Estimated by a model fitted to DFT

* film of Immm V₃B₄(001) on Pm3̄m YZn(100): surrogate r2SCAN+rVV10 ideal work of separation (W_sep) 3.8 J/m²
* Pm-3m CsPbCl3(110) on Ia-3 La2O3(110): surrogate r2SCAN+rVV10 ideal work of separation (W_sep) 0.71 J/m²